Machine-learning estimates (not first-principles results)

Ru6CI12 [R-3, no. 148]; ML-DFT (r2SCAN); isotropic average of the lattice thermal conductivity tensor at 300 K without isotopic disorder (phonon Boltzmann equation, r2SCAN meta-GGA): 0.69 W/mK
ZrP2Te6 [R3, no. 146]; ML-r²SCAN and r²SCAN+rVV10; static εr: 17.3
Mo3GeSi5 [Fmm2, no. 42], (001) slab; ML-DFT (r2SCAN); surface energy per unit area: 2.12 J m⁻²
PbRaO3 [P-1, no. 2], (012) slab; ML-DFT (r2SCAN); E_vac − E_VBM: 5.07 eV